Crystal	Method	Remark	n-SBH [eV]
Y(0001) contact to ZrS2 monolayer	ML-r2SCAN+rVV10 with HSE06 band edges	this method failed a lab check	0.44
IrTe2 contact to PtS2 monolayer	ML-r2SCAN+rVV10 with HSE06 band edges	this method failed a lab check	0.86
NiSi2(111) contact to WSSe monolayer (S side down)	ML-r2SCAN+rVV10 with HSE06 band edges	this method failed a lab check	0.54
ZrC(100) contact to PdS2 monolayer	ML-r2SCAN+rVV10 with HSE06 band edges	this method failed a lab check	0.53